ML-DFT-r2SCAN gives orthorhombic Sc$_{3}$InO$_{6}$ (space group Cmc2$_{1}$, orthorhombic) a static dielectric constant of 22.5.